Surrogate-model predictions for real and hypothetical materials (not first-principles results):

Formula & Space group & System & Functional & Remark & Result \\
\hline
ordered Si0.75Ge2.25As4 & Pbcm & - & ML-r2SCAN meta-GGA & - & electronic contribution to the dielectric constant from r2SCAN 12 \\
amorphous zirconium lanthanum silicon tantalum oxynitride (La/(Zr+La+Si+Ta) = 0.29, Si/(Zr+La+Si+Ta) = 0.27, Ta/(Zr+La+Si+Ta) = 0.09, N/(N+O) = 0.5) & - & - & ML-r2SCAN+rVV10 & a learned potential made the glass & Young's modulus of elasticity 114 GPa \\
baddeleyite-structured HfO2 (−111) covered by Pt3Sn (111) & - & - & ML-r2SCAN+rVV10 with HSE06 band edges & - & Schottky barrier Φn 2.5 eV \\
KNpCl6 & C2/c & - & ML-r2SCAN meta-GGA & - & electronic contribution to the dielectric constant from r2SCAN 3.2 \\
SeOs(20-21) slab & P63/mmc & - & ML-DFT-LDA & - & work function φ 5.0 eV \\
TlBiO4 & I41md & (001) surface & ML-r2SCAN meta-GGA & - & work function φ 6.6 eV \\
Zr2Rh contact to diamond (111) & - & - & ML-r2SCAN with HSE06 band edges & this method failed a lab check & Schottky barrier Φn 4.1 eV \\
Zr2Al3Fe4Si3Ge & P4/mmm & - & ML-r2SCAN meta-GGA & - & Drude plasma frequency 2.6 eV \\
RhPd3Si2 & P-62m & - & ML-r2SCAN meta-GGA & - & estimated E_gap 0.0 eV \\
RbMn3O6 & C2/m & - & ML-r2SCAN meta-GGA & - & K0 67 GPa \\
Ca4FeO5 & C2/m & Ca_Fe–Fe_Ca double antisite, charge: 0 & ML-r2SCAN meta-GGA & - & antisite pair formation energy (nearby sites) 0.3 eV \\
Be3Bi/a-HfSiO4 gate stack & - & - & ML-r2SCAN meta-GGA & a learned potential made the glass; this method failed a lab check & effective work function (EWF) 4.0 eV \\
Sc8Ag2Zn & C2/m & - & ML-DFT (PBEsol) & - & ΔEf -0.1 eV atom⁻¹ \\
BaCaMo2F12 & R-3c & - & ML-r2SCAN+U & - & estimated E_gap 2.1 eV \\
Hf-terminated SrHfO3 (010) covered by Rh (111) & - & - & ML-r2SCAN+rVV10 & this method failed a lab check & ideal work of separation (W_sep) 1.6 J m⁻² \\
MnTi2O4 & Cmcm & O migration by the interstitial mechanism, charge: -2, path: the easiest & ML-r2SCAN+U on a learned potential's paths & - & barrier height for migration 0.5 eV \\
film of Ba2SnO4 (001) on GaAs (111)A, coincidence cell 2 & - & - & ML-r2SCAN+rVV10 & this method failed a lab check & separation work 0.9 J m⁻² \\
BaCuScS3 & Cmcm & substitutional cesium impurity at the barium site (CsBa), in the growth that favours it most & ML-r2SCAN with HSE06 band edges & further charges may be stable & ΔHf (EF = E_VBM + Eg/2) 0.0 eV \\
SiC2N4 (100)/Y2GeO5 (10-1) heterostructure & - & - & ML-r2SCAN+rVV10 with HSE06 band edges & - & valence-band edge of SiC2N4 above that of Y2GeO5 0.8 eV \\
Sb3Ru/a-SiO2 gate stack & - & - & ML-r2SCAN meta-GGA & a learned potential made the glass & unrelaxed work of adhesion 0.0 J m⁻² \\
CaTi2O4-type MgCr2O4 & - & magnesium interstitial (Mg_i) & ML-r2SCAN with HSE06 band edges & further charges may be stable & charge-state transition level (0/1+) referenced to the VBM 4.0 eV \\
β-(In0.125Ga0.875)2O3/β-Al0.5In0.5GaO3 heterojunction, (010) orientation, at the in-plane lattice constant of β-Al0.25In0.25Ga1.5O3 & - & - & an ML model of a dielectric-dependent hybrid + SOC & this method failed a lab check & valence-band edge of β-In0.25Ga1.75O3 above that of β-Al0.5In0.5GaO3 -0.2 eV \\
TaN (110)/GaS monolayer junction & - & - & ML-r2SCAN+rVV10 with HSE06 band edges & this method failed a lab check & Schottky barrier Φn 1.2 eV \\
Y2In contact to CdZnTe2 (110) & - & - & ML-r2SCAN with HSE06 band edges & this method failed a lab check & Schottky barrier Φn 0.2 eV \\